Ba solute in hcp Co at 650 K; ML-DFT (r2SCAN); grain-boundary segregation free energy ΔG_seg: -2.05 eV
solid solution of indium in copper at a temperature of 450 K; ML-DFT (r2SCAN); grain-boundary segregation free energy ΔG_seg: -0.57 eV
solid solution of lead in titanium at a temperature of 800 K; ML-DFT (r2SCAN); grain-boundary segregation free energy ΔG_seg: -0.34 eV
solid solution of barium in titanium at a temperature of 700 K; ML-DFT (r2SCAN); grain-boundary segregation free energy ΔG_seg: -0.60 eV
Na in Au at 650 K; ML-DFT (r2SCAN); grain-boundary segregation free energy ΔG_seg: -0.23 eV
solid solution of bismuth in titanium at a temperature of 550 K; ML-DFT (r2SCAN); grain-boundary segregation free energy ΔG_seg: -0.39 eV
solid solution of hydrogen in aluminum at a temperature of 550 K; ML-DFT (r2SCAN); grain-boundary segregation free energy ΔG_seg: -0.20 eV
solid solution of tin in molybdenum at a temperature of 700 K; ML-DFT (r2SCAN); grain-boundary segregation free energy ΔG_seg: -0.91 eV
solid solution of lithium in aluminum at a temperature of 900 K; ML-DFT (r2SCAN); grain-boundary segregation free energy ΔG_seg: -0.20 eV
Sb in Co at 600 K; ML-DFT (r2SCAN); grain-boundary segregation free energy ΔG_seg: -0.68 eV
solid solution of calcium in copper at a temperature of 450 K; ML-DFT (r2SCAN); grain-boundary segregation free energy ΔG_seg: -1.41 eV
solid solution of vanadium in iridium at a temperature of 700 K; ML-DFT (r2SCAN); grain-boundary segregation free energy ΔG_seg: -0.14 eV
solid solution of boron in cobalt at a temperature of 850 K; ML-DFT (r2SCAN); grain-boundary segregation free energy ΔG_seg: -1.42 eV
Tc in Co at 600 K; ML-DFT (r2SCAN); grain-boundary segregation free energy ΔG_seg: -0.24 eV
Pt in Al at 400 K; ML-DFT (r2SCAN); grain-boundary segregation free energy ΔG_seg: -0.58 eV
In in Ir at 700 K; ML-DFT (r2SCAN); grain-boundary segregation free energy ΔG_seg: -0.79 eV
solid solution of strontium in molybdenum at a temperature of 500 K; ML-DFT (r2SCAN); grain-boundary segregation free energy ΔG_seg: -2.25 eV
solid solution of iodine in iridium at a temperature of 700 K; ML-DFT (r2SCAN); grain-boundary segregation free energy ΔG_seg: -1.78 eV
solid solution of indium in titanium at a temperature of 550 K; ML-DFT (r2SCAN); grain-boundary segregation free energy ΔG_seg: -0.23 eV
N in Ru at 600 K; ML-DFT (r2SCAN); grain-boundary segregation free energy ΔG_seg: -1.14 eV
solid solution of phosphorus in copper at a temperature of 550 K; ML-DFT (r2SCAN); grain-boundary segregation free energy ΔG_seg: -0.87 eV
solid solution of gold in titanium at a temperature of 700 K; ML-DFT (r2SCAN); grain-boundary segregation free energy ΔG_seg: -0.34 eV
solid solution of thallium in copper at a temperature of 400 K; ML-DFT (r2SCAN); grain-boundary segregation free energy ΔG_seg: -0.77 eV
solid solution of sulfur in rhodium at a temperature of 400 K; ML-DFT (r2SCAN); grain-boundary segregation free energy ΔG_seg: -1.62 eV
Mg in Ir at 800 K; ML-DFT (r2SCAN); grain-boundary segregation free energy ΔG_seg: -0.39 eV
Tc in Cu at 700 K; ML-DFT (r2SCAN); grain-boundary segregation free energy ΔG_seg: -0.30 eV
H in Cu at 900 K; ML-DFT (r2SCAN); grain-boundary segregation free energy ΔG_seg: -0.19 eV
solid solution of gold in copper at a temperature of 550 K; ML-DFT (r2SCAN); grain-boundary segregation free energy ΔG_seg: -0.33 eV
Ni in Mo at 600 K; ML-DFT (r2SCAN); grain-boundary segregation free energy ΔG_seg: -1.22 eV
solid solution of iodine in tungsten at a temperature of 550 K; ML-DFT (r2SCAN); grain-boundary segregation free energy ΔG_seg: -2.37 eV
solid solution of cobalt in molybdenum at a temperature of 600 K; ML-DFT (r2SCAN); grain-boundary segregation free energy ΔG_seg: -1.05 eV
Cd in Ni at 500 K; ML-DFT (r2SCAN); grain-boundary segregation free energy ΔG_seg: -0.74 eV